Machine-learning estimates for known or invented materials.

- In5Te(010) surface (space group No. 65): ML-r²SCAN Ead of H using r²SCAN 0.56 eV
- Y5Ag2In4 (space group Pbam), (010) surface: ML-RPBE RPBE-calculated hydrogen adsorption energy ΔE_H* -0.73 eV
- BaCaGe8Ir4Rh4 (space group I4/m), (001) surface: ML-RPBE RPBE Ead(NH2) -0.31 eV
- NiPSe(100) surface (space group No. 198): ML-RPBE RPBE Ead(CO) -0.34 eV
- K5Ge2Se5(001) surface (space group No. 2): an ML model of the study of adsorption in HSE06+D4 (starting from r2SCAN+rVV10's structures) ΔE_ads of S (HSE06-D4) 0.03 eV
- Ga4N3Te(130) surface (space group No. 65): an ML model of the study of adsorption in HSE06 (starting from r2SCAN's structures) HSE06 adsorption energy of S -0.55 eV
- V4Mn3Ru(001) surface (space group No. 47): ML-RPBE RPBE Ead(CO) -1.95 eV
- NbTe5(014) surface (space group No. 11): ML-RPBE RPBE Ead(OH) 0.72 eV